Compound & Symmetry & Case & Method & Result \\
\hline
AlV$_{2}$BiO$_{8}$ & R3, No. 146 & - & ML-r²SCAN & zero-point energy 73.4 meV/atom \\
AlP/In0.0625Al0.9375As0.9375P0.0625 on GaAs(001) & - & - & ML-HSE06 + spin-orbit coupling & estimated energy gap of In$_{0.0625}$Al$_{0.9375}$As$_{0.9375}$P$_{0.0625}$ 1.96 eV \\
CaMg$_{2}$VO$_{4}$ & R-3m, No. 166 & - & ML-r²SCAN+U & longitudinal wave speed c$_{L}$ 8.68 km/s \\
Sr$_{3}$La$_{6}$AgSn$_{2}$Ir$_{3}$ & P1, No. 1 & - & ML-r²SCAN & universal anisotropy factor A$_{U}$ 0.37 \\
Ca$_{3}$Ag & Immm, No. 71 & - & ML-r²SCAN & worst-axis ρ$_{0λ}$ 17.7 ×10⁻¹⁶ Ω m² \\
SrRu$_{5}$Al$_{4}$ & P4/mmm, No. 123 & - & ML-r²SCAN & interband part of Im ε(ω) at a photon energy of 1 eV 24.1 \\
SrAu2SiS4 & I222 & - & ML-r²SCAN+rVV10 shifted to the HSE06 gap & theoretical maximum power conversion efficiency of a 0.5 μm thick solar cell from direct absorption 6.2 % \\
MnAg$_{2}$Ge$_{3}$Se$_{4}$S$_{3}$ & P6$_{3}$/mmc, No. 194 & absolute temperature 300 K & ML-r²SCAN & median group velocity of heat-carrying phonons 1.75 km/s \\
GdAlO$_{3}$ (001) (Pnma) with a ScAl$_{3}$C$_{3}$ (10-14) (P6$_{3}$/mmc) overlayer & - & - & ML-r²SCAN+rVV10 & shortest interatomic distance across the interface 1.81 Å \\
AlVAsS & P2$_{1}$/c, No. 14 & - & ML-r²SCAN+rVV10 & electron effective mass along [001] 1.10 m₀ \\
KRbLa2Se4 & I-4m2 & - & ML-r²SCAN+rVV10 & modulus of hydrostatic compression 39 GPa \\
BaGa4Se7 & Pmn21 & - & ML-r²SCAN+rVV10 & ρ 5.06 g/cm³ \\